Machine-learning estimates, not calculations

I-4 Zr3Te(100) on P63/mmc Zr(0001) | estimated r2SCAN+rVV10 | ideal work of separation 2.9 J/m^2
CuMnAs (100) [P4/nmm]/cesium (100) [Im-3m] interface | estimated r2SCAN+rVV10 | ideal work of separation 0.72 J/m^2
P6/mmm ScB2(11-20) on P4/nmm ZrSiSe(001) | estimated r2SCAN+rVV10 | ideal work of separation 1.1 J/m^2
platinum (100) [Fm-3m]/diniobium carbide (201) [Pnma] interface | estimated r2SCAN+rVV10 | ideal work of separation 5.41 J/m^2
P63/mmc Ti(0001) on I41/a SrZnF4(101) | estimated r2SCAN+rVV10 (remark: this method failed a lab check: work of separation) | ideal work of separation 2.48 J/m^2
ruthenium (0001) [P63/mmc]/palladium diarsenide (111) [Pa-3] interface | estimated r2SCAN+rVV10 | ideal work of separation 3.74 J/m^2
AgMg (110) on a zinc aluminate (001) (spinel structure) substrate | estimated r2SCAN+rVV10 (remark: this method failed a lab check: a work of adhesion's change between two substrates) | ideal work of separation 1.35 J/m^2
F-43m CuI(110) on I222 Ag2BaSnS4(001) | estimated r2SCAN+rVV10 | ideal work of separation 0.31 J/m^2
Pm-3m FeCo(110) on P31c Si3N4(10-10) | estimated r2SCAN+rVV10 (remark: this method failed a lab check: work of separation) | ideal work of separation 2.75 J/m^2
lithium peroxide (0001) [P63/mmc]/scandium oxysulfide (0001) [P63/mmc] interface | estimated r2SCAN+rVV10 | ideal work of separation 0.79 J/m^2
I4/m Ti5Se4(100) on F-43m AlSb(110) | estimated r2SCAN+rVV10 (remark: this method failed a lab check: work of separation) | ideal work of separation 0.44 J/m^2
Ti(0001) on TiSi(001) (FeB structure) | estimated r2SCAN+rVV10 (remark: this method has passed no lab check, and failed one on pairs that react) | ideal work of separation 4.24 J/m^2
aluminum (100) [Fm-3m]/tungsten (110) [Pm-3n] interface | estimated r2SCAN+rVV10 | ideal work of separation 5.02 J/m^2
MgAu (110) [Pm-3m]/manganese(II) fluoride (110) [P42/mnm] interface | estimated r2SCAN+rVV10 (remark: this method failed a lab check: work of separation) | ideal work of separation 1.14 J/m^2
Pb(111) on MoC(10−11) (tungsten carbide structure) | estimated r2SCAN+rVV10 (remark: this method has passed no lab check, and failed one on pairs that react) | ideal work of separation 1.84 J/m^2
Cr5B3 (001) [I4/mcm]/tungsten disilicide (110) [I4/mmm] interface | estimated r2SCAN+rVV10 | ideal work of separation 5.51 J/m^2